According to ML-r2SCAN+rVV10, Rb3Li2PuS6 (C2/m, monoclinic) has a formation enthalpy with spin-orbit coupling of -1.44 eV atom⁻¹.